These calculated values have been blurred a little, so none is exact.

For Hf diffusing interstitially in BN (F-43m, #216, zinc-blende, charge state +4), the three-dimensional migration energy at the approximate DFT-r2SCAN level of theory is 4.4 eV.
The value we adopt for the approximate DFT-r2SCAN three-dimensional migration energy of H diffusing interstitially in GaP (F-43m, #216, zinc-blende, charge state -1) is 1.03 eV.
The predicted Em along [0 1 0] for Mo diffusing interstitially in Al2O3 (C2/m, #12, θ-phase, charge state +2, unpaired electrons: 2), using approximate DFT-HSE06, is 1.31 eV.
For Pd diffusing interstitially in BAs (F-43m, #216, zinc-blende, charge state 0), the three-dimensional migration energy at the approximate DFT-r2SCAN level of theory is about 1.31 eV.
The value we adopt for the approximate DFT-HSE06 three-dimensional migration energy of Li migration by the interstitial mechanism in AlAs (F-43m, zinc-blende, charge +1) is 0.59 eV.
In the case of Be migration by the vacancy mechanism in ZnSe (F-43m, zinc-blende, on Zn's site, paired with a vacancy of Zn, charge -2), the three-dimensional migration energy from approximate DFT-r2SCAN is 0.89 eV.
Entry for migration of the Na_Zn–Vac_Zn pair in ZnTe (F-43m, #216, zinc-blende, charge state -3) (remark: The guest and the vacancy have formal charges of one sign, so they may repel, and be kept together only by the definition; In r2SCAN a form with the empty site further from the guest, or the host further rearranged, lies up to 0.2 eV below the lowest compact form): approximate DFT-HSE06 three-dimensional migration energy = about 1.1 eV.
Evaluating the migration energy for two-dimensional diffusion in the (0 0 1) plane for Ta migration by the interstitial mechanism in BN (P63/mmc, hexagonal, charge +2, unpaired electrons: 3) with approximate DFT-HSE06 gives about 2.04 eV.
Question: For Ta migration by the interstitial mechanism in SnO (P4/nmm, tetragonal, charge +2, unpaired electrons: 1) (remark: r2SCAN's barrier changed by +0.33 eV from the smaller supercell to the larger, so it may not be converged in the cell's size; In r2SCAN a form with the displaced host atom further from the guest, or the host further rearranged, lies up to 0.5 eV below the lowest compact form), what is the migration energy for two-dimensional diffusion in the (0 0 1) plane in approximate DFT-HSE06? Answer: 1.56 eV.
For S diffusing interstitially in InGaZnO4 (P2/m, #10, ordered crystalline, charge state 0), the approximate DFT-HSE06 Em along [0 1 0] is about 0.59 eV.
The approximate DFT-HSE06 number for the migration energy for two-dimensional diffusion in the (0 1 0) plane of H diffusing interstitially in YF3 (Pnma, #62, orthorhombic, charge state +1) is about 0.24 eV.
Using approximate DFT-HSE06, we find that the Em along [0 0 1] for Ar diffusing interstitially in TiO2 (P42/mnm, #136, rutile, charge state 0) (remark: In r2SCAN a form with the displaced host atom further from the guest, or the host further rearranged, lies up to 0.3 eV below the lowest compact form) is 0.74 eV.
As for migration of the Nb_Ti–Vac_Ti pair in TiSi2 (Fddd, #70, C54), the three-dimensional migration energy with approximate DFT-r2SCAN comes out at 4.89 eV.
Next is Mn diffusing interstitially in HfO2 (Pca21, #29, polar orthorhombic, charge state +3, unpaired electrons: 4) (remark: r2SCAN's barrier changed by +0.44 eV from the smaller supercell to the larger, so it may not be converged in the cell's size), where approximate DFT-r2SCAN puts the Em along [0 0 1] at about 2.20 eV.
Next is Au diffusing interstitially in In2O3 (Ia-3, #206, bixbyite, charge state +3), where approximate DFT-r2SCAN puts the three-dimensional migration energy at 1.4 eV.
